Predictions of a model fitted to DFT for possibly hypothetical materials (not first-principles results):

crystal & symmetry & case & theory & result \\
\hline
ZrSiAg₅ & P4/mmm & - & ML-r²SCAN & interband ε2 (1.5 eV) 19.4 \\
Rb₂AgGa₃F₁₂ & R3̄m & - & ML-r²SCAN & hole mass (in the ab plane) 32 m_e \\
K8HfZrS8 & R-3 & at 300 K & ML-r²SCAN+rVV10 & lattice thermal conductivity (c) 1.30 W/(m K) \\
trigonal CaSb₂O₆(112̄0) deposited on TiO₂(110) (P4₂/mnm) & - & - & ML-r²SCAN+rVV10 & shortest distance across 1.86 Å \\